Estimated by a model fitted to DFT

trigonal Ta2C (0001)/cubic YMg (100) interface / ML-estimated r²SCAN+rVV10 / W_sep: 2.9 J/m2
delafossite PtCoO2 (0001)/cubic LaRu2 (111) interface / ML-estimated r²SCAN+rVV10 / W_sep: 4.7 J/m2
P-3m1 Ta2C(0001) on P6/mmm TiB2(0001) / ML-estimated r²SCAN+rVV10 / W_sep: 7.9 J/m2
Zr (0001) in contact with LiCl (001) (rock salt type) / ML-estimated r²SCAN+rVV10 (remark: this method failed a lab check: a work of adhesion's change between two substrates) / W_sep: 0.5 J/m2
hexagonal Pt2Ge (11-21)/L12 VIr3 (100) interface / ML-estimated r²SCAN+rVV10 / W_sep: 4.7 J/m2
orthorhombic TiSi (001)/trigonal Ni2In3 (0001) interface / ML-estimated r²SCAN+rVV10 / W_sep: 2 J/m2
L12 ThRh3 (110)/MAX-phase V2GaC (10-10) interface / ML-estimated r²SCAN+rVV10 / W_sep: 3.1 J/m2
P6/mmm VB2(10-12) on F-43m InAs(110) / ML-estimated r²SCAN+rVV10 (remark: this method failed a lab check: work of separation) / W_sep: 2.3 J/m2
cubic HfRu (100)/cubic LaRh2 (100) interface / ML-estimated r²SCAN+rVV10 / W_sep: 4.5 J/m2
rhombohedral Ni3S2 (21-31)/bcc Cr (110) interface / ML-estimated r²SCAN+rVV10 / W_sep: 3.2 J/m2
AlB2-type YSi2 (11-20)/rock-salt MgO (100) interface / ML-estimated r²SCAN+rVV10 (remark: this method failed a lab check: work of separation) / W_sep: 0.5 J/m2
cubic ScS (100)/antiperovskite Ti3AlN (100) interface / ML-estimated r²SCAN+rVV10 / W_sep: 1.5 J/m2
hexagonal Ti (10-10)/fcc Cu (100) interface / ML-estimated r²SCAN+rVV10 / W_sep: 4.1 J/m2
trigonal Sb2Te (0001)/hexagonal CdS (0001)B interface / ML-estimated r²SCAN+rVV10 (remark: this method failed a lab check: work of separation) / W_sep: 0.4 J/m2
cubic LaSb (100)/hcp Os (0001) interface / ML-estimated r²SCAN+rVV10 / W_sep: 2.6 J/m2
Os (0001) in contact with YAlO3 (010) (orthorhombic perovskite type) / ML-estimated r²SCAN+rVV10 (remark: this method failed a lab check: a work of adhesion's change between two substrates) / W_sep: 2.2 J/m2
L12 CuAu3 (100)/orthorhombic MgSiN2 (010) interface / ML-estimated r²SCAN+rVV10 (remark: this method failed a lab check: work of separation) / W_sep: 1.6 J/m2
CaCu5-type ThIr5 (10-10)/tetragonal Sn (100) interface / ML-estimated r²SCAN+rVV10 / W_sep: 3 J/m2
orthorhombic Nb5B6 (010)/cubic TiW (100) [bcc (100)] interface / ML-estimated r²SCAN+rVV10 / W_sep: 6.4 J/m2
orthorhombic Ru5Si3 (100)/fcc Ag (110) interface / ML-estimated r²SCAN+rVV10 / W_sep: 2.6 J/m2
Cmcm Y3Ge4(001) on P63/mmc PtSb(10-11) / ML-estimated r²SCAN+rVV10 / W_sep: 2.5 J/m2
fcc Rh (100)/rhombohedral CuGaO2 (01-12) interface / ML-estimated r²SCAN+rVV10 (remark: this method failed a lab check: work of separation) / W_sep: 1.9 J/m2
Fd-3m Ti2C(100) on Fd-3m LiZn(100) / ML-estimated r²SCAN+rVV10 / W_sep: 2.6 J/m2
I41/amd Sn(110) on Fm-3m SrCl2(111) / ML-estimated r²SCAN+rVV10 (remark: this method failed a lab check: work of separation) / W_sep: 0.3 J/m2